- CdNiIO₆ (space group P312): ML-HSE06 ε_s 11
- MgZnMnF₆ (space group P3̄1c): ML-r²SCAN+U and HSE06 ε_s 7
- Ba₃Bi₂O₆ (space group I4/mmm): ML-r²SCANh ε_s 69
- Al₄Ga₂W₃S₁₂O₆ (space group P1̄): ML-HSE06 ε_s 7